Sr11Al3Te12P13 [P6_3] / ML-r2SCAN meta-GGA / bulk modulus 34.4 GPa